ML estimates for possibly hypothetical materials:

Compound & Functional & Remark & φBn [eV] \\
\hline
HfAl3 on ZnO(000-1) & ML-r²SCAN with HSE06 band edges & this method failed a lab check & -0.10 \\
LaIr5/InP(100) contact & ML-r²SCAN with HSE06 band edges & this method failed a lab check & 0.17 \\
YZn12/GaAs(100) contact & ML-r²SCAN with HSE06 band edges & this method failed a lab check & 0.46 \\
TaGe2/AlSb(110) contact & ML-r²SCAN with HSE06 band edges & this method failed a lab check & 0.93 \\
TaS2/Si(111) contact & ML-r²SCAN with HSE06 band edges & this method failed a lab check & 0.22 \\
Ni4B3/Si(111) contact & ML-r²SCAN with HSE06 band edges & this method failed a lab check & 0.55 \\
Hf3Rh5 on CdZnTe2(110) & ML-r²SCAN with HSE06 band edges & this method failed a lab check & 0.45 \\
NbRh3 on Si(001), with segregated Pt & ML-r²SCAN with HSE06 band edges & this method failed a lab check & 0.69 \\
Ti2Pd/Si(100) contact, with Al segregated at the interface & ML-r²SCAN with HSE06 band edges & this method failed a lab check & 0.37 \\
HfOs/InGaP2(001) contact & ML-r²SCAN with HSE06 band edges & this method failed a lab check & 0.70 \\
PdTe on AlN(10-10) & ML-r²SCAN with HSE06 band edges & this method failed a lab check & 3.10 \\
Ru2B3/β-Ga2O3(100) contact & ML-r²SCAN with HSE06 band edges & this method failed a lab check & 0.38 \\
Zr3In/GaN(0001) contact & ML-r²SCAN with HSE06 band edges & this method failed a lab check & 0.91 \\
HfSn/CdTe(110) contact & ML-r²SCAN with HSE06 band edges & this method failed a lab check & 0.06 \\
RhSn2 on F-terminated diamond(001) & ML-r²SCAN with HSE06 band edges & this method failed a lab check & 1.36 \\
YGa6/ZnO(000-1) contact & ML-r²SCAN with HSE06 band edges & this method failed a lab check & -0.04 \\
Cu2Sb/CdTe(001) contact & ML-r²SCAN with HSE06 band edges & this method failed a lab check & 0.40 \\
TiCr2/CdZnTe2(001) contact & ML-r²SCAN with HSE06 band edges & this method failed a lab check & 0.76 \\
CuS2/c-BN(001) contact & ML-r²SCAN with HSE06 band edges & this method failed a lab check & 3.42 \\
HfRh3/InAlP2(001) contact & ML-r²SCAN with HSE06 band edges & this method failed a lab check & 1.05 \\
Ni2In3/4H-SiC(000-1) contact & ML-r²SCAN with HSE06 band edges & this method failed a lab check & 1.54 \\
VPd2 on Si(111) & ML-r²SCAN with HSE06 band edges & this method failed a lab check & 0.62 \\
Ti2N/3C-SiC(100) contact & ML-r²SCAN with HSE06 band edges & this method failed a lab check & 0.37 \\
Ta3Sn on ZnSe(001) & ML-r²SCAN with HSE06 band edges & this method failed a lab check & 1.22 \\